Estimates, from a fitted model

For each compound: ML-estimated T_m [kelvins]; ML-estimated elastic modulus [gigapascals]; ML-estimated Debye temperature [K]
CeMnNb3 is 1528, 97, 236
MnBiRh is 1199, 77, 196
Al2Cl3CuF17 is 383, 27.4, 252
CoCu4Ge2S4Te3 is 959, 68, 254
ZrTl4Cl12W2Br4 is 659, 19.9, 129
Fe2S3 is 1193, 95, 376
BaGeS3 is 1245, 40.5, 227
ZnVAs is 1425, 133, 323